# Values estimated by a neural network for materials that may not exist (not simulated directly)

| formula | functional | valence offset (film less substrate) [eV] |
|---|---|---|
| GaP(100)/ScVO4(101) heterojunction, coincidence cell 3 | ML-r2SCAN+rVV10 with HSE06 band edges | 3.35 |
| Pnma LaScO3(100) on Fddd Ag2SO4(011) | ML-r2SCAN+rVV10 with HSE06 band edges | 0.48 |